Estimates for ideal, clean interfaces

compound, functional, work of separation W_sep [J/m2]
Ta2N(0001) (P-31m) covered by W(111) (Im-3m), ML-predicted r²SCAN+rVV10, 5.4